Machine-learning estimates (not simulated directly)

With ML-r2SCAN with HSE06 band edges, we obtain for the O vacancy (V_{O}) in BaCaAl4O8 (Imm2) (remark: further charges may be stable) a transition level above valence band (+1/0) of 3.50 eV.
Calculations on monolayer BiOI on PdBi2 with ML-r2SCAN+rVV10 yield a unrelaxed work of separation of 0.29 J/m².